crystal  symmetry  case  functional  remark  result
Re(0001) on MoSi-ended Mo3Si(001) (A15 structure)  -  -  ML-r2SCAN+rVV10  this method failed a lab check  interfacial work of separation 4.65 J/m²
Hf$_{3}$Lu$_{8}$Se$_{18}$  R-3m  one hafnium and one lutetium atom with their lattice sites swapped, charge: 0  ML-r2SCAN+rVV10  -  swap energy ΔE$_{swap}$ for two nearby atoms 0.30 eV
HfS$_{2}$(0001) (P-3m1) on KLaO$_{2}$(10-14) (R-3m)  -  -  ML-r2SCAN+rVV10 with HSE06 band edges  -  valence band offset of HfS$_{2}$ with respect to KLaO$_{2}$ -0.71 eV
HfPt$_{3}$ contact on Ga$_{2}$AsP(001)  -  -  ML-r2SCAN with HSE06 band edges  this method failed a lab check  Schottky barrier Φ$_{n}$ 1.05 eV
HfS$_{3}$(001) (P2$_{1}$/m) on Ca$_{2}$SnO$_{4}$(010) (Pbam)  -  -  ML-r2SCAN+rVV10 with HSE06 band edges  -  valence band offset of HfS$_{3}$ with respect to Ca$_{2}$SnO$_{4}$ 0.00 eV
Y2Fe2O3S2  I4/mmm  -  ML-DFT (r2SCAN)  -  m$_{h}$* 6.3 m_0
AuRhPdMg  F-43m  -  ML-DFT (r2SCAN)  -  free-carrier plasma frequency 4.68 eV
HfTiMoNi  P4mm  -  ML-DFT (r2SCAN)  -  ΔE$_{f}$ -0.24 eV/atom
dinickel boride (Ni$_{2}$B)  Pnnm  (110) facet  ML-DFT-PBEsol  -  vacuum work function 4.77 eV
non-crystalline SiSe (atomic ratio Si:Se = 21:79)  -  -  an ML model of a learned potential  -  density 3.43 g cm⁻³
β-Al0.25In0.25Ga1.5O3/β-Al2O3 on β-Ga2O3(010)  -  -  an ML model of a dielectric-dependent hybrid + spin-orbit coupling  this method failed a lab check  conduction band offset of β-Al$_{2}$O$_{3}$ with respect to β-Al$_{0.25}$In$_{0.25}$Ga$_{1.5}$O$_{3}$ 2.04 eV
KBr(110)/Zn(0001) interface  -  -  ML-r2SCAN+rVV10  this method failed a lab check  interfacial work of separation 0.34 J/m²
GaNaK$_{2}$As$_{2}$  Ibam  T = 300 K  ML-r2SCAN+rVV10  -  lattice thermal conductivity κ$_{l}$ in the absence of isotopic disorder 2.04 W/(m·K)
Ag$_{4}$As$_{2}$O$_{5}$  Pnna  neutral vacancy on the O sublattice (V$_\text{O}$), O-rich  ML-DFT (r2SCAN)  -  E$_{form}$ 2.46 eV
Zr$_{2}$Ce$_{6}$GeO$_{18}$  Pm-3m  -  ML-r2SCAN+U and HSE06  -  static dielectric constant κ 42.0
C$_{14}$H$_{22}$ScN$_{4}$O$_{10}$  P-1  -  ML-hybrid DFT (HSE06)  -  estimated E$_{gap}$ 4.33 eV
Ga$_{2}$Al$_{3}$Ta$_{4}$Hf$_{4}$N$_{17}$  P-1  -  ML-DFT (r2SCAN)  -  average linear thermal expansion coefficient at 300 K 5.4 ppm/K
Y3Mg2TiS8  R-3m  Mn on Mg's site  ML-r2SCAN with HSE06 band edges  further charges may be stable  transition level ε(0/1-) measured from the VBM 2.36 eV
GaSb/In0.0625Ga0.9375Sb on InP(001)  -  -  ML-HSE06 + spin-orbit coupling  this method failed a lab check  conduction band offset of In$_{0.0625}$Ga$_{0.9375}$Sb with respect to GaSb -0.07 eV
Sn$_{16}$WNb$_{7}$(010)  F222  -  ML-RPBE  -  adsorption energy of atomic nitrogen at the GGA-RPBE level -0.78 eV
non-crystalline GaSbTe (atomic ratio Ga:Sb:Te = 53:21:26)  -  -  ML-DFT (r2SCAN)  a learned potential made the glass  zero-frequency dielectric constant 22.7
CrSeCl4·F2Cl  C2/c  -  ML-r2SCAN+U  -  compression modulus 12.3 GPa
Cs2AgVS4  Fddd  at 300 K  ML-r2SCAN+rVV10  -  lattice thermal conductivity κ$_{l}$ in the absence of isotopic disorder 0.51 W/(m·K)
K$_{0.5}$Ag$_{0.5}$NbO$_{3}$/CaSnO$_{3}$ interface, pseudomorphic on BaSnO$_{3}$(001)  -  -  an ML model of a dielectric-dependent hybrid + spin-orbit coupling  this method failed a lab check  conduction band offset of CaSnO$_{3}$ with respect to K$_{0.5}$Ag$_{0.5}$NbO$_{3}$ 0.64 eV